Estimated by a model fitted to DFT

| compound | method | remark | interface separation energy [J/m²] |
|---|---|---|---|
| ZnSnO3(11-20)/LaCrO3(100) interface | ML-estimated r2SCAN+rVV10 | - | 3.2 |
| WS2(0001)/BaSe(100) interface | ML-estimated r2SCAN+rVV10 | - | 0.32 |
| P2/c ZnWO4(010) on P-3m1 CaMg2N2(10-11) | ML-estimated r2SCAN+rVV10 | - | 1.08 |
| Ti5Si4(101)/RhSi(110) interface | ML-estimated r2SCAN+rVV10 | - | 3.45 |
| Zr2Si(101)/AgAlSe2(101) interface | ML-estimated r2SCAN+rVV10 | this method failed a lab check: work of separation | 2.03 |
| TiRu(111)/Nb2AlC(0001) interface | ML-estimated r2SCAN+rVV10 | - | 4.91 |
| TaP(101)/Sm2O2S(01-11) interface | ML-estimated r2SCAN+rVV10 | this method failed a lab check: work of separation | 1.4 |
| CuAl2(211)/KDyS2(10-14) interface | ML-estimated r2SCAN+rVV10 | this method failed a lab check: work of separation | 0.92 |